Ag2GaAlO4 (P-3m1), Au on Ag's site | ML-r2SCAN with HSE06 band edges (remark: further charges may be stable) | (+/0) donor level above the valence band 0.65 eV
Ta (Im-3m), dilute Nb solute | ML-r²SCAN | solution enthalpy referenced to the pure solute element 0.06 eV
junction between Zn0.125Cd0.4375Mg0.4375S and AlGaP (50% Al), coherently strained to (001)-oriented GaP | ML-HSE06 + SOC (remark: this method failed a lab check) | CBO (Al0.5Ga0.5P − Zn0.125Cd0.4375Mg0.4375S) 0.21 eV
KMgF3 (110)/TiSe2 (0001) interface | ML-r2SCAN+rVV10 (remark: this method failed a lab check) | W_sep 0.25 J/m2
amorphous Hf62Ta26Si12 oxide | ML-r²SCAN (remark: a learned potential made the glass) | static k value 16.2
intermetallic MoPt2 (Immm, no. 71), (010) surface | ML-r²SCAN | work function φ 5.32 eV
Si (I4_1/amd, no. 141), Ba at infinite dilution | ML-r²SCAN | solution enthalpy referenced to the pure solute element 3.24 eV
intermetallic SrMg4Pd2 (P4_2/mnm, no. 136) | ML-HSE | estimated band gap E_g 0.00 eV
Al (001)/LaScO3 (100) | ML-r2SCAN+rVV10 with HSE06 band edges | φ_Bn 1.67 eV
aluminum sulfide (Al2S3) (I4_1/amd, no. 141), Mn_Al, in the growth that favours it most | ML-r2SCAN with HSE06 band edges (remark: further charges may be stable) | defect formation energy at mid-gap 0.04 eV
intermetallic SrPd4Ga6 (P-6m2, no. 187) | ML-r²SCAN | estimated band gap E_g 0.00 eV
ScAlTeO6 (P-31c, no. 163), Bi_Te | ML-HSE (remark: further charges may be stable) | acceptor ionization energy (0/-) 1.34 eV
Sc3AlO6 (Ia-3), Al and Sc on each other's sites, charge: 0 | ML-r²SCAN | close anti-site pair energy 0.10 eV
junction between InGaAs (12.5% In) and Al0.6875Ga0.3125As0.375P0.625, coherently strained to (001)-oriented Al0.375Ga0.625As | ML-HSE06 + SOC (remark: this method failed a lab check) | VBO (In0.125Ga0.875As − Al0.6875Ga0.3125As0.375P0.625) 0.63 eV
barium yttrium telluride (Ba2Y2Te) (R-3m, no. 166) | ML-r²SCAN | bulk modulus B_0 19.4 GPa
Si (001) with a Fe3Ge overlayer | ML-r2SCAN with HSE06 band edges (remark: this method failed a lab check) | φ_Bn 0.48 eV